Q: What does ML-r2SCAN meta-GGA give for dilute-limit Ag incorporation in bcc V?
A: The ΔH_sol (elemental solute reference) is 0.99 eV.